Values estimated by a neural network for known or invented materials

Calculations on orthorhombic YHfN2 (Pnma, #62) with ML-r²SCAN yield a ρ(300 K) of 40 uOhm cm. With an ML model of the study of a defect (r²SCAN, against HSE06's band edges), we obtain for interstitial Na in Cd5ZnO6 (C2/m) (remark: further charges may be stable) a defect formation energy for a midgap Fermi level, minimized over the allowed atomic chemical potentials of 1.0 eV. With ML-r²SCAN, we obtain for X1 phase yttrium oxyorthosilicate an average linear thermal expansion coefficient at 300 K of 7 10⁻⁶/K. With ML-r²SCAN, we obtain for triclinic Tb2Zr2O7 (P-1, #2) a bulk modulus B0 of 157 GPa. Calculations on amorphous In13Sb5Te82 with ML-r²SCAN with HSE06's shift (remark: a learned potential made the glass; this method failed a lab check) yield a predicted band gap energy by the Tauc method of 0.6 eV. With ML-r²SCAN+U+rVV10, we obtain for LaCo2F7 (Pnma) (remark: without LO-TO splitting) a highest Γ-point phonon frequency of 523 1/cm. With ML-r²SCAN, we obtain for orthorhombic NdZn4 (Cmcm, #63) a ρ(300 K) of 33 uOhm cm. With ML-HSE, we obtain for Li replacing Hg in orthorhombic HgZn3Te4 (Pmn21, #31) (remark: further charges may be stable) an E(0/-) - E_VBM of 0.0 eV. With ML-r²SCAN+rVV10, we obtain for Tl(0001) on Sc-ended ScB2(11−21) (aluminium diboride structure) (remark: this method failed a lab check) an ideal work of separation of 1.3 J m-2. With ML-RPBE, we obtain for the (100) surface of UZrC2 (Fd-3m) a RPBE ΔE_ads(*O) of -1.5 eV. Calculations on Cr3Ge in contact with H-terminated diamond(110) with ML-r²SCAN with HSE06 band edges (remark: this method failed a lab check) yield a φBn of 4.9 eV. With ML-HSE, we obtain for the (001) monoclinic BaGe(AsO4)2 surface (C2/m, #12) (from the bulk band edges) an E_vac − E_VBM of 5.3 eV. Calculations on Si replacing Al in topaz-type Al2GeO4F2 with ML-DD-RSH-CAM (remark: further charges may be stable) yield an E(+/0) - E_VBM of 7.8 eV. Calculations on amorphous Si0.66Ca0.28Al0.06O1.01N0.454 with ML-r²SCAN with HSE06's shift (remark: a learned potential made the glass; this method failed a lab check) yield a predicted band gap energy by the Tauc method of 5.4 eV. With ML-r²SCAN, we obtain for Co2ZrPd2 (P-3m1) a predicted bandgap energy of 0.0 eV. Calculations on paired Ru-on-Li and Li-on-Ru antisites in monoclinic LiAg3Ru2O6 (C2/m, #12) (charge: 0) with ML-r²SCAN yield an energy required to interchange two atoms on nearby lattice sites of 2.0 eV. Calculations on amorphous 29In2O3–42.6ZnO–28.4WO3 (mol%) with ML-r²SCAN (remark: a learned potential made the glass) yield a static k value of 16. Calculations on the (10-11) hexagonal Co3In surface (P63/mmc, #194) with ML-r²SCAN yield a WF of 4.3 eV. With ML-r²SCAN+U, we obtain for tetragonal CoFe2F6 (P42/mnm, #136) (remark: without LO-TO splitting) a highest Γ-point phonon frequency of 516 1/cm. Calculations on Ba4SiSe2 (C2/m) with ML-r²SCAN yield a predicted bandgap energy of 0.0 eV. Calculations on monoclinic ditin trioxide (C2/m, #12) with ML-r²SCAN yield a G of 29 GPa. With ML-HSE, we obtain for monoclinic Si7Te4N2 (P21, #4) a predicted bandgap energy of 0.9 eV. Calculations on Li on Hg's site in HgZnSeS (R3m) with ML-HSE (remark: further charges may be stable) yield an E(0/-) - E_VBM of 0.0 eV. With ML-HSE, we obtain for Rb2TeO3 (C2/m) an E_form of -1.5 eV/atom.